Output of a DFT surrogate (not calculations):

an ML model of the study of adsorption in HSE06+D4 (starting from r2SCAN+rVV10's structures) run on CuVAlC(0001) in P-3m1 finished: energy of adsorption of CO from the D4-corrected HSE06 hybrid functional = -1.0 eV